Machine-learning estimates, not calculations

When Hf-site Ag complexed with Hf-site Sc in HfZrO<sub>4</sub> (HZO) [Pc] (modeled as an ordered alloy) is calculated with estimated hybrid DFT (HSE06) (remark: shallow levels aren't counted), the trap level E<sub>t</sub> − E<sub>v</sub> (+/0) is 0.55 eV.
We ran surrogate hybrid DFT (HSE06) on Hf-site Na complexed with a missing O atom in monoclinic hafnia (remark: shallow levels aren't counted) and found that its trap level E<sub>t</sub> − E<sub>v</sub> (+/-) is 1.2 eV.
When O-site F complexed with the Li interstitial in ZnO (zinc(II) oxide) is calculated with estimated hybrid DFT (HSE06), the binding energy of the complex for F<sub>O</sub><sup>+</sup> + Li<sub>i</sub><sup>+</sup> -> (F<sub>O</sub>-Li<sub>i</sub>)<sup>2+</sup> (energy cost of separating the pair) is -0.54 eV.
When Cd-site Ga complexed with Cd-site La in CdTe (cadmium telluride) is calculated with estimated hybrid DFT (HSE06), the binding energy of the complex for n-type limit, E<sub>F</sub> = E<sub>c</sub> (energy cost of separating the pair) is -0.15 eV.
When diffusion of the Sr<sub>Zn</sub>-v<sub>Zn</sub> complex in ZnTe (zinc telluride) (2- charge state) is calculated with ML-DFT (r2SCAN), the migration barrier is 1.66 eV.
When Al-site C complexed with Al-site Ca in theta-aluminum oxide [C2/m] is calculated with ML-hybrid DFT (HSE06) (remark: shallow levels aren't counted), the trap level E<sub>t</sub> − E<sub>v</sub> (-/2-) is 5.22 eV.
When As on In's site next to Zn on In's site in bixbyite In2O3 [Ia-3] is calculated with estimated hybrid DFT (HSE06), the binding energy of the complex for As<sub>In</sub><sup>2+</sup> + Zn<sub>In</sub><sup>-</sup> -> (As<sub>In</sub>-Zn<sub>In</sub>)<sup>+</sup> (energy cost of separating the pair) is 1.04 eV.
We ran ML-predicted hybrid DFT (HSE06) on Ag on Si's site next to interstitial N in diamond cubic Si [Fd-3m] and found that its binding energy of the complex for Ag<sub>Si</sub><sup>0</sup> + N<sub>i</sub><sup>+</sup> -> (Ag<sub>Si</sub>-N<sub>i</sub>)<sup>+</sup> (energy cost of separating the pair) is 1.16 eV.
When P migration by the interstitial mechanism in GaSb [F-43m] (zinc-blende, charge -1) is calculated with ML-estimated DFT (r2SCAN), the migration barrier is 0.67 eV.
We ran surrogate hybrid DFT (HSE06) on a missing O atom complexed with the Cu interstitial in α-quartz silicon dioxide and found that its binding energy of the complex for v<sub>O</sub><sup>2+</sup> + Cu<sub>i</sub><sup>+</sup> -> (v<sub>O</sub>-Cu<sub>i</sub>)<sup>3+</sup> (energy cost of separating the pair) is -1.45 eV.
We ran estimated hybrid DFT (HSE06) on O-site As complexed with O-site P in monoclinic gallium(III) oxide (remark: shallow levels aren't counted) and found that its trap level E<sub>t</sub> − E<sub>v</sub> (6+/4+) is 0.7 eV.
We ran ML-predicted hybrid DFT (HSE06) on Al-site Fe complexed with Al-site Mg in AlN (aluminum nitride) (remark: shallow levels aren't counted) and found that its acceptor ionization energy (0/-) is 1.09 eV.